Estimates, from a fitted model

ML-estimated thermal conductivity [W/(m K)]:
TaTe5: 9
Rb3GaSe3: 0.74
Sc6CoSe2: 3.0
Er2Fe12As7 (space group P-6): 2.3
La3Tm5O12: 2.7
Ba4Mo9H2O32: 1.7
Ba0.31Sr0.69F2: 3.3
Pd0.8Pt0.2Br2: 1.8
Gd2NaO6: 2.7
RbAg2I3 (space group Pnma, no. 62): 0.16
Be0.02Cd0.98Te (space group F-43m, no. 216): 3.3
KDyH2S3: 1.3
K3SbS3: 1.1
KAg2Cl3 (space group Pnma, no. 62): 0.33
ZrSe5: 2.1
LiInEr6Cd3S14: 1.7
TeSe2: 1.6
CuCr0.3Sn1.7S4: 1.1
LaH4As4O8NF8 (space group P21/c): 1.1
Zn3Si2Se6 (space group P-31c, no. 163): 2.2
SrMg(CO3)2: 3.1
CsY(WO4)2 (space group C2/c, no. 15): 2.6
NaYSe14Ag16Sn2: 0.24
Cl3Cs2Tl: 0.36
Ca(HS)2: 7.1
Cs3InN2: 1.1
TiCoN: 12
SrGd3Co2Ni8: 14
Sc2O2(TeO3): 2.8
EuV2GeS8 (space group I41/amd): 1.6
Cs3GaSb2: 0.65
KSbTe: 1.0